| Crystal | Space group | Case | Theory | Result |
|---|---|---|---|---|
| NbB3 | P-6m2 | - | ML-DFT (r2SCAN) | shear elastic modulus 213 GPa |
| barium metavanadate | Pnma | neutral O monovacancy, in the oxygen-rich limit | ML-DFT (r2SCAN) | formation energy E_f 3.17 eV |